Estimates from a network trained on simulations for real and hypothetical materials.

Ta4FeGe (210) (P4/mcc, tetragonal) | ML-RPBE | RPBE ΔE_ads(*O): -2.46 eV
Pt4Rh (P4/nmm), (001) surface | ML-RPBE | RPBE ΔE_ads(*N): 0.54 eV
Co3Te2 (10-14) (R32, rhombohedral) | ML-RPBE | OH adsorption energy (RPBE): 0.57 eV
Ti3TcIr2 (11-20) (P-3m1, trigonal) | ML-DFT-r2SCAN | hydrogen adsorption energy calculated with the r²SCAN functional: -1.18 eV
Pm6Mo2WN9 (112) (Immm, orthorhombic) | ML-DFT-r2SCAN | nitrogen adsorption energy calculated with the r²SCAN functional: -1.60 eV
Ti9Ge2PdAs6 (010) (Imm2, orthorhombic) | ML-RPBE | OH adsorption energy (RPBE): -1.08 eV
Zr4CoAg (100) (P4/mcc, tetragonal) | ML-DFT-r2SCAN | oxygen adsorption energy calculated with the r²SCAN functional: -3.39 eV
Mg2TeO5 (Cmcm), (010) surface | ML-BEEF-vdW, on RPBE's structures | BEEF-vdW oxygen adsorption energy E_ads: 2.91 eV
CoNi14Ge (P4/mmm), (101) surface | ML-RPBE | RPBE ΔE_ads(*H): -0.49 eV
ErFe2Mn2B (100) (Cmm2, orthorhombic) | ML-RPBE | CO adsorption energy (RPBE): -1.98 eV
Cu6AuIn (10-11) (P-6m2, hexagonal) | an ML model of the study of adsorption in HSE06 (starting from r2SCAN's structures) | ΔE_ads(H2O) at the HSE06 level: -0.28 eV
FeVSi2O6 (310) (C2/c, monoclinic) | an ML model of the study of adsorption in HSE06 (starting from r2SCAN's structures) | ΔE_ads(NH3) at the HSE06 level: -1.31 eV
B2TaN3 (001) (I4/mmm, tetragonal) | ML-RPBE | RPBE ΔE_ads(*O): -0.30 eV
Zr2RhGe2 (P4/mbm), (201) surface | ML-RPBE | RPBE ΔE_ads(*N): -0.94 eV
Nb3Fe3Mo4W6 (110) (P4/mmm, tetragonal) | ML-RPBE | CH3 adsorption energy (RPBE): 0.12 eV
Cu2HgGeSeS3 (010) (Cm, monoclinic) | an ML model of the study of adsorption in HSE06+D4 (starting from r2SCAN's structures) | CO adsorption energy (HSE06+D4): -0.74 eV